Rough figures, taken from calculations and perturbed at random.

The table lists the approximate DFT-HSE06 binding energy E$_{b}$ for La$_\text{Hf}^{-1}$ + Sr$_\text{Hf}^{-2}$ ⇌ (La$_\text{Hf}$-Sr$_\text{Hf}$)$^{-3}$ (energy cost of separating the pair) for the (Sr$_\text{Hf}$ + La$_\text{Hf}$) complex in ordered Hf$_{0.5}$Zr$_{0.5}$O$_{2}$ (Pc, ordered alloy) as about -0.30 eV.
Property: metastable (0/-1) CTL above the VBM; system: the (V$_\text{N}$ + Si$_\text{N}$) complex in β-Si$_{3}$N$_{4}$ (P6$_{3}$/m); approximate PBE0 value: about 3.60 eV.
For a system consisting of Fm-3m Rh2P(111) on P-3m1 ZrSe2(0001) (remark: this method failed a lab check: a barrier's change between two metals on one substrate), the approximate r2SCAN+rVV10 with HSE06 band edges n-type Schottky barrier height is 0.44 eV.
Note on the α-In$_{2}$Se$_{3}$ monolayer (tetrahedral In down)/Au(110) interface: unrelaxed work of separation W$_{sep}$ with approximate r2SCAN+rVV10 is 0.21 J m-2.
Property: valence band lineup (film measured from the substrate); system: the ZnSnP$_{2}$(100)/BaWO$_{4}$(001) interface; approximate r2SCAN+rVV10 with HSE06 band edges value: 2.66 eV.
As for the Pb$_{0.5}$Sr$_{0.5}$GeO$_{3}$/LaGaO$_{3}$ interface on LaGaO$_{3}$(001), the valence band lineup (first layer measured from the second layer) with approximate dielectric-dependent hybrid with spin–orbit coupling comes out at 0.8 eV.
Checked the approximate DFT-HSE06 E$_{m}$ along [0 0 1] for interstitial Ti (Ti$_\text{i}$) diffusion in orthorhombic Si$_{2}$N$_{2}$O (Cmc2$_{1}$, q=+2, unpaired electrons: 2) and got 0.77 eV.
For the n-type Schottky barrier height of the SnSe$_{2}$ monolayer/WSi$_{2}$(110) interface (remark: the sheet didn't stay whole; this method failed a lab check: a barrier's change between two contacts, against spectra), approximate r2SCAN+rVV10 with HSE06 band edges yields -0.52 eV.
The table lists the approximate r2SCAN+rVV10 with HSE06 band edges valence band lineup (film measured from the substrate) for the PbSe(110)/RbErS$_{2}$(10-14) interface (remark: 4f levels left out) as about 1.13 eV.
The table lists the approximate HSE06 with spin–orbit coupling conduction band lineup (second layer measured from the first layer) for the Al$_{0.875}$Ga$_{0.125}$As$_{0.375}$Sb$_{0.625}$/Al$_{0.3125}$Ga$_{0.6875}$As$_{0.6875}$Sb$_{0.3125}$ interface on InP(001) as about -0.06 eV.
When the N–vacancy pair moving on the O sublattice in wurtzite BeO (P6$_{3}$mc, q=+1) is treated with approximate DFT-HSE06, the highest saddle-point energy for solute jumps is about 2.3 eV.
Turning to interstitial As (As$_\text{i}$) diffusion in wurtzite GaN (P6$_{3}$mc, q=-1) (remark: In r2SCAN a form with the displaced host atom further from the guest, or the host further rearranged, lies up to 0.3 eV below the lowest compact form), the approximate DFT-HSE06 migration barrier in the (0 0 1) plane amounts to about 1.6 eV.
Checked the approximate r2SCAN+rVV10 with HSE06 band edges valence band lineup (film measured from the substrate) for the La$_{2}$Si$_{2}$O$_{7}$(011)/CaZnF$_{4}$(001) interface and got about 2.30 eV.
Checked the approximate r2SCAN (VASP, relaxed) ΔΦ$_{Bn}$ for an amorphous Ti$_{0.50}$(Si,Ge)0.50 contact to Si$_{0.5}$Ge$_{0.5}$ with Sb substituted for Si at film site 11 (coordinated to 7 Ti and 3 Si, wide sample 3) and got about -0.24 eV.
For the (La$_\text{Al}$ + Ca$_\text{Al}$) complex in α-Al$_{2}$O$_{3}$ (R-3c) (remark: the host may rearrange around Ca_Al–La_Al(+1)), approximate DFT-HSE06 gives the (+1/0) CTL below the CBM as about 7.41 eV.
Density functional theory with approximate DFT-r2SCAN puts the interfacial segregation energy relative to bulk GaAs for Si in place of Al or Ga at the interface of Al0.25Ga0.75As on GaAs(001) (1.56×10¹⁴ per cm²) at about 0.02 eV.
